Machine-learning estimates, not calculations

| formula | space group | case | method | remark | result |
|---|---|---|---|---|---|
| wurtzite GaN | - | C at an interstitial site paired with a substitutional Al impurity at the Ga site | ML-HSE06 | shallow levels aren't counted | transition level ε(0/−) measured from the VBM 2.93 eV |
| InGaZnO4 (indium gallium zinc oxide) | P2/m | substitutional Sc impurity at the Ga site paired with a substitutional Re impurity at the Ga site, chemically ordered alloy | ML-HSE06 | shallow levels aren't counted | transition level ε(+/0) measured from the VBM 2.89 eV |
| 3C-SiC | - | substitutional Fe impurity at the C site paired with a substitutional Al impurity at the Si site | surrogate HSE06 | shallow levels aren't counted | transition level ε(+/0) measured from the VBM 1.32 eV |
| diamond cubic Si | - | H at an interstitial site paired with Fe at an interstitial site | ML-HSE06 | shallow levels aren't counted | transition level ε(+/0) measured from the VBM 0.05 eV |
| HfZrO4 (hafnium zirconium oxide) | Pc | Co at an interstitial site paired with a substitutional Y impurity at the Zr site, chemically ordered alloy | surrogate HSE06 | shallow levels aren't counted | transition level ε(3+/2+) measured from the VBM 0.99 eV |
| monoclinic ZrO2 | - | Na at an interstitial site paired with a substitutional Mn impurity at the Zr site | ML-HSE06 | shallow levels aren't counted | transition level ε(+/0) measured from the VBM 1.66 eV |
| bixbyite Y2O3 | - | substitutional N impurity at the O site paired with a substitutional Li impurity at the Y site | ML-predicted HSE06 | shallow levels aren't counted | transition level ε(3+/2+) measured from the VBM 0.89 eV |
| baddeleyite-type HfO2 | - | substitutional Zr impurity at the Hf site paired with a substitutional As impurity at the O site | ML-HSE06 | shallow levels aren't counted | transition level ε(5+/3+) measured from the VBM 1.69 eV |
| sapphire (Al2O3) | - | substitutional Sn impurity at the Al site paired with a substitutional Cd impurity at the Al site | ML-estimated HSE06 | shallow levels aren't counted | transition level ε(+/0) measured from the VBM 0.56 eV |
| zinc-blende CdTe | - | substitutional Si impurity at the Te site paired with a substitutional Ge impurity at the Cd site | estimated HSE06 | shallow levels aren't counted | transition level ε(2+/0) measured from the VBM 0.17 eV |
| argutite (GeO2) | - | substitutional Te impurity at the O site paired with a substitutional Si impurity at the Ge site | ML-estimated HSE06 | shallow levels aren't counted | transition level ε(4+/2+) measured from the VBM 0.55 eV |
| tungstenite (WS2) | P63/mmc | substitutional Nb impurity at the W site paired with a substitutional B impurity at the W site | ML-HSE06 | shallow levels aren't counted | transition level ε(−/2−) measured from the VBM 0.73 eV |
| CaF2 | Fm-3m | B on Ca's site next to Ti on Ca's site | ML-HSE06 | shallow levels aren't counted | transition level ε(2−/3−) measured from the VBM 9.31 eV |
| zircon-type ZrSiO4 | - | Ni at an interstitial site paired with a substitutional N impurity at the O site | ML-HSE06 | shallow levels aren't counted | transition level ε(0/−) measured from the VBM 4.27 eV |
| alpha-BeO | - | vanadium at an interstitial site paired with a substitutional N impurity at the O site | ML-estimated HSE06 | shallow levels aren't counted | transition level ε(2−/4−) measured from the VBM 9.52 eV |
| sinoite (Si2N2O) | - | N self-interstitial paired with Mn at an interstitial site | ML-estimated HSE06 | shallow levels aren't counted | transition level ε(+/0) measured from the VBM 2.45 eV |
| α-quartz SiO2 | P3221 | vanadium at an interstitial site paired with a substitutional Y impurity at the Si site | surrogate HSE06 | shallow levels aren't counted | transition level ε(+/0) measured from the VBM 4.46 eV |
| diamond (C) | - | F at an interstitial site paired with substitutional O | estimated HSE06 | shallow levels aren't counted | transition level ε(+/0) measured from the VBM 1.85 eV |
| hexagonal La2O3 | - | missing La atom paired with a substitutional C impurity at the O site | ML-estimated HSE06 | shallow levels aren't counted | transition level ε(3+/+) measured from the VBM 2.93 eV |
| β-Ga2O3 | C2/m | interstitial C next to interstitial C | estimated HSE06 | shallow levels aren't counted | transition level ε(2+/+) measured from the VBM 2.87 eV |
| zinc-blende SiGe | - | Cu at an interstitial site paired with a substitutional P impurity at the Ge site, chemically ordered alloy | ML-predicted HSE06 | shallow levels aren't counted | transition level ε(2+/0) measured from the VBM 0.5 eV |
| zinc-blende InP | F-43m | Ga on P's site next to Sn on In's site | surrogate HSE06 | shallow levels aren't counted | transition level ε(+/0) measured from the VBM 0.47 eV |
| β-Si3N4 | - | missing N atom paired with a missing N atom | surrogate HSE06 | shallow levels aren't counted | transition level ε(2−/3−) measured from the VBM 5.35 eV |
| wurtzite AlN | P63mc | C on N's site next to interstitial N | estimated HSE06 | shallow levels aren't counted | transition level ε(2+/+) measured from the VBM 1.57 eV |